Surrogate-model predictions

[ML-predicted r2SCAN+rVV10] cubic NbN(100) on orthorhombic Cs2P3(111) (remark: this method failed a lab check: work of separation): work of separation = 0.67 J/m²